At the ML-r2SCAN level, HfZnGe2 (space group P4/nmm) shows a mean sound speed of 3.01 km/s.
According to ML-r2SCAN, Pr5GeSi2 (space group I4/mcm, No. 140) has a mean sound speed of 2.50 km/s.
According to ML-r2SCAN, Ho3Pd4Si2 (space group C2/m, No. 12) has a mean sound speed of 2.23 km/s.
At the ML-r2SCAN level, La2Cr2Si2C (space group C2/m, No. 12) shows a mean sound speed of 3.57 km/s.
At the ML-r2SCAN level, KRbBaCaF6 (space group P21) shows a mean sound speed of 2.56 km/s.
At the ML-r2SCAN level, Cu2ZnGa (space group Fm-3m, No. 225) shows a mean sound speed of 2.38 km/s.
According to ML-r2SCAN, YAuGe4 (space group P6/mmm) has a mean sound speed of 1.96 km/s.
At the ML-r2SCAN+rVV10 level, Ag2GeSbSe4 (space group Pmn2_1, No. 31) shows a mean sound speed of 1.64 km/s.
At the ML-r2SCAN level, TlCo2S3 (space group P2_1/m, No. 11) shows a mean sound speed of 1.74 km/s.
At the ML-r2SCAN level, SrIrGeSn2 (space group I4mm) shows a mean sound speed of 2.26 km/s.
According to ML-r2SCAN, CuGeSb2 (space group I-42d, No. 122) has a mean sound speed of 1.62 km/s.
At the ML-r2SCAN level, Y6Np4Sc2Se15S5 (space group Pnma, No. 62) shows a mean sound speed of 2.71 km/s.
According to ML-r2SCAN, Sr2Ti7O16 (space group R-3, No. 148) has a mean sound speed of 4.95 km/s.
At the ML-r2SCAN level, K3NbO4 (space group Imm2, No. 44) shows a mean sound speed of 2.14 km/s.
According to ML-r2SCAN+U, Sr3V2NbO9 (space group P-3m1, No. 164) has a mean sound speed of 4.94 km/s.
According to ML-r2SCAN, La2RuGa2Ge4 (space group I4/mmm, No. 139) has a mean sound speed of 2.75 km/s.
At the ML-r2SCAN+rVV10 level, C10H14F2ClN (space group P-1, No. 2) shows a mean sound speed of 1.99 km/s.
According to ML-r2SCAN+U, V4CoAg8O22 (space group P-1, No. 2) has a mean sound speed of 2.49 km/s.
At the ML-r2SCAN level, Y4NiPt3 (space group Pmm2) shows a mean sound speed of 2.01 km/s.
At the ML-r2SCAN level, CsCuO2 (space group Cmcm) shows a mean sound speed of 1.96 km/s.
According to ML-r2SCAN, Mn2Rh4Fe3 (space group C2/m) has a mean sound speed of 3.22 km/s.
According to ML-r2SCAN, Nd3Hf9Ag5S21 (space group P6/mmm, No. 191) has a mean sound speed of 2.33 km/s.
At the ML-r2SCAN+U level, Sr3Ti2TeO9 (space group C2/m, No. 12) shows a mean sound speed of 4.11 km/s.
At the ML-r2SCAN level, TiPdAuGa (space group F-43m) shows a mean sound speed of 1.46 km/s.
At the ML-r2SCAN+rVV10 level, Ba4As3 (space group Pbam, No. 55) shows a mean sound speed of 2.05 km/s.
According to ML-r2SCAN+rVV10, K3SnIrBr8 (space group Pmn2_1, No. 31) has a mean sound speed of 1.53 km/s.
At the ML-r2SCAN level, silicon diphosphide (space group Cmmm, No. 65) shows a mean sound speed of 3.49 km/s.
According to ML-r2SCAN, YMnNiSn2 (space group I-4m2, No. 119) has a mean sound speed of 2.26 km/s.
At the ML-r2SCAN+rVV10 level, HoSe2 (space group P4/nmm) shows a mean sound speed of 2.50 km/s.
At the ML-r2SCAN+rVV10 level, Ba2MnScO5 (space group Cmc2_1, No. 36) shows a mean sound speed of 3.02 km/s.
According to ML-r2SCAN, BaCrO3 (space group Pm-3m, No. 221) has a mean sound speed of 4.40 km/s.
At the ML-r2SCAN level, Pd4NiCu (space group I422, No. 97) shows a mean sound speed of 2.60 km/s.